Estimated by a model fitted to DFT

InP, Cu incorporated on the In sublattice neighboring the F interstitial (Cu_In–Fᵢ) by ML-estimated HSE06 hybrid DFT (remark: shallow levels aren't counted) → (-/0) level relative to the valence band maximum 0.34 eV
GaSb, Sr incorporated on the Ga sublattice neighboring the Cl interstitial (Sr_Ga–Clᵢ) by estimated HSE06 hybrid DFT (remark: shallow levels aren't counted) → (2-/0) level relative to the valence band maximum 0.6 eV
theta-Al2O3 (C2/m), Nb on Al's site next to P on O's site by estimated HSE06 hybrid DFT → association energy (positive if bound) for (Nb_Al–P_O)⁰ formed from Nb_Al⁺ + P_O⁻ 1.4 eV
diamond cubic Si (Fd-3m), I on Si's site next to interstitial Mn by ML-estimated HSE06 hybrid DFT → association energy (positive if bound) for neutral defects 1.24 eV
monoclinic HfO₂ (P2₁/c, #14), Ni incorporated on the Hf sublattice neighboring Ta incorporated on the Hf sublattice (Ni_Hf–Ta_Hf) by estimated HSE06 hybrid DFT → association energy (positive if bound) for (Ni_Hf–Ta_Hf)³⁻ formed from Ni_Hf²⁻ + Ta_Hf⁻ 0.15 eV
beta-Ga₂O₃ (C2/m, #12), Ba incorporated on the Ga sublattice neighboring Ti incorporated on the Ga sublattice (Ba_Ga–Ti_Ga) by ML-HSE06 hybrid DFT (remark: shallow levels aren't counted) → (0/+) level relative to the valence band maximum 0.93 eV
A-type La₂O₃, Zr incorporated on the La sublattice neighboring the Ni interstitial (Zr_La–Niᵢ) by ML-estimated HSE06 hybrid DFT → association energy (positive if bound) for (Zr_La–Niᵢ)⁻ formed from Zr_La⁻ + Niᵢ⁰ 0.71 eV
cubic BAs, Hf incorporated on the B sublattice neighboring Sr incorporated on the B sublattice (Hf_B–Sr_B) by ML-predicted HSE06 hybrid DFT → association energy (positive if bound) for (Hf_B–Sr_B)⁺ formed from Hf_B⁺ + Sr_B⁰ 0.37 eV